Estimated by a model fitted to DFT

formula; theory; remark; work of separation [J/m²]
β′-NbRu(101)/hexagonal ZrB2(0001) interface; ML-r2SCAN+rVV10; -; 5.46
bcc W(111)/α-BaCu2S2(001) interface; ML-r2SCAN+rVV10; this method failed a lab check: work of separation; 3.6
Cu3Au(111)/TiB(210) stack; ML-r2SCAN+rVV10; this method has passed no lab check, and failed one on pairs that react; 3.49
P-62m TaN(10-10) on Pnnm RuAs2(010); ML-r2SCAN+rVV10; this method failed a lab check: work of separation; 3.34
orthorhombic MoO3(100)/zircon-type TaBO4(110) interface; ML-r2SCAN+rVV10; -; 0.26
hexagonal YCu5(10-10)/tetragonal CuAl2(110) interface; ML-r2SCAN+rVV10; -; 2.79
delafossite PtCoO2(0001)/rhombohedral Bi4Se3(0001) interface; ML-r2SCAN+rVV10; -; 2.82
hexagonal TiB2(0001)/trigonal Ti6O(10-10) interface; ML-r2SCAN+rVV10; -; 7.12
orthorhombic Cu3Sn(001)/monoclinic ZnWO4(110) interface; ML-r2SCAN+rVV10; this method failed a lab check: work of separation; 0.94
Pmmn Cu3Sn(100) on Pm-3m TlBr(110); ML-r2SCAN+rVV10; this method failed a lab check: work of separation; 0.58
P63/mmc Ti2GaN(10-11) on Pmmn CrSBr(001); ML-r2SCAN+rVV10; this method failed a lab check: work of separation; 0.43
cubic ZrRu(110)/orthorhombic Bi2SiO5(100) interface; ML-r2SCAN+rVV10; this method failed a lab check: work of separation; 3.6